A machine-learned model estimated all of the following values to approximate the stated functional; they are not calculations or measurements. Some random noise has been added.

With the ML-estimated r2SCAN functional, the energy of segregation (dopant at the optimal interface site minus dopant in the semiconductor) for S substituting for Si at the interface of Si(110) with an overlayer of NiSi2 (remark: an idealized interface) works out to about -1.7 eV.
The short answer is that the ML-estimated r2SCAN interfacial segregation energy (energy at the preferred interface site, taking the semiconductor interior as zero) for the Ti interstitial at the junction of Ca5Si3 and Ge(111) (remark: an idealized interface) is -1.65 eV.
Checked the ML-estimated r2SCAN dopant segregation energy (best interface site relative to the semiconductor interior, negative if the interface is preferred) for the Pd_i defect in the interfacial region of Hf2Cu/SiGe(110) (remark: an idealized interface) and got about -2.3 eV.
ML-estimated r2SCAN puts the segregation energy (negative when the best interface site is more stable than a site inside the semiconductor) for an interstitial Ta atom at the interface of SiGe(110) with an overlayer of Y3Si5 (AlB2 type with ordered vacancies) (remark: an idealized interface) at -2.24 eV.
When Se at a site normally held by Si at an interface site in the NiGe (MnP type)/SiGe(110) stack (remark: an idealized interface) is treated with ML-estimated r2SCAN, the segregation energy per dopant atom is -2.1 eV.
ML-estimated r2SCAN predicts the dopant segregation energy (positive if the dopant prefers the semiconductor interior to every interface site) for substitutional P on the Si site located at the Si(110)/TiAl2 boundary (remark: an idealized interface) to be -1.0 eV.
Applied to the amorphous HfTiO4/Si(001) heterointerface hosting interstitial Ta (remark: an idealized interface; a learned potential made the glass), ML-estimated r2SCAN gives the segregation energy as -0.5 eV.
Next is the As_Si substitutional defect at the interface of TiAl3 on Si(111) (remark: an idealized interface), where ML-estimated r2SCAN puts the dopant segregation energy at about -1.0 eV.
Our ML-estimated r2SCAN estimate of the interfacial dopant segregation energy for Al substituting for Ge at the interface of Ge(111) with an overlayer of TiAl (remark: an idealized interface) is about -0.64 eV.
We consider the Zr interstitial at the junction of Pt7Cu and SiGe(110) (remark: an idealized interface), for which the ML-estimated r2SCAN dopant segregation energy is about -3.96 eV.
Here the interface segregation energy (referenced to the dopant inside the semiconductor, negative if the best interface site attracts it) for substitutional Be on the Si site at the interface of Pt on Si(001) (remark: an idealized interface) is given by ML-estimated r2SCAN as -1.65 eV.
This section concerns Zr at an interstitial site at the interface of YNi (relaxed from COD 2106095) on Ge(110) (remark: an idealized interface), whose segregation energy (best interface site versus semiconductor bulk, negative values favour pile-up) in ML-estimated r2SCAN is -2.3 eV.
